Surrogate-model predictions

the V3Sn(100) (Pm-3n)/In(110) (I4/mmm) interface was studied in surrogate r²SCAN+rVV10, where its work of separation per unit area equals 2.1 J m⁻².

Li(110) on CoSi(001) (FeSi structure) was studied in surrogate r²SCAN+rVV10 (remark: this method has passed no lab check, and failed one on pairs that react), where its interface separation energy equals 2.3 J m⁻².

Within surrogate r²SCAN+rVV10, Ca(001) on a TaN-ended Ta2N(10−11) substrate (remark: this method has passed no lab check, and failed one on pairs that react) is found to have an interface separation energy of 1.9 J m⁻².

Within surrogate r²SCAN+rVV10, Fm-3m Ca(100) on I4/mmm La2O2Te(102) (remark: this method failed a lab check: work of separation) is found to have a work of separation per unit area of 0.9 J m⁻².

the RbHoSe2(0001) (R-3m)/YSF(0001) (P63/mmc) interface was studied in surrogate r²SCAN+rVV10, where its work of separation per unit area equals 0.8 J m⁻².

Within surrogate r²SCAN+rVV10, the NiAl(110) (Pm-3m)/GaF3(10-14) (R-3c) interface (remark: this method failed a lab check: work of separation) is found to have a work of separation per unit area of 1.5 J m⁻².

P42/mnm TiO2(110) on Pm-3m CsAu(110) was studied in surrogate r²SCAN+rVV10, where its work of separation per unit area equals 0.5 J m⁻².

the IrSi(101) (Pnma)/Au(111) (Fm-3m) interface was studied in surrogate r²SCAN+rVV10, where its work of separation per unit area equals 2.5 J m⁻².